At the ML-r²SCAN level, Fe₃Tl/a-Al₂O₃ (remark: a learned potential made the glass) shows an unrelaxed work of adhesion of 0.41 J/m^2. According to ML-r²SCAN, largely disordered La/a-Al₂O₃ (remark: a learned potential made the glass) has an unrelaxed work of adhesion of 3.67 J/m^2.